Surrogate-model predictions for possibly hypothetical materials:

formula & symmetry & system & theory & workfunction [eV] \\
\hline
Er3Cu3AlSi2 & Cmc21 & (130) surface & ML-r2SCAN & 3.7 \\
(010) As₂MoNa surface & Pbca, #61 & - & ML-r2SCAN & 3.6 \\
(101̄1) AgPt₂ surface & P6₃/mmc, #194 & - & ML-r2SCAN & 5.1 \\
(101̄0) N₂Ti₃ surface & P3̄m1, #164 & - & ML-r2SCAN & 3.6 \\